A fitted model's guesses for known or invented materials (not simulated directly):

Calculations on amorphous Ge9Te91 with an ML model of a learned potential yield a mass density of 5.66 g/cc.
Calculations on amorphous Sb50Y50 oxynitride with 40% N with an ML model of a learned potential yield a mass density of 5.19 g/cc.
Calculations on non-crystalline GaTe₃ with an ML model of a learned potential yield a mass density of 5.38 g/cc.
Calculations on amorphous Mg53Si33Ni14 oxide with an ML model of a learned potential yield a mass density of 2.87 g/cc.